Estimates, from a fitted model

Columns: ML-estimated elastic constant C12 [GPa]; ML-estimated elastic modulus [GPa]
Fe0.9Ni0.1, 128 180
Ti0.4Sc0.6, 53 80
PbMg0.34Nb0.66O3, 75 140
AlBa2As4PO16, 48.0 90
CoB2 (cobalt diboride), 183 340
Na2Ni1.57Co0.43TeO6, 76 120
V0.3Cr0.7B2, 124 480
Co3N2, 151 200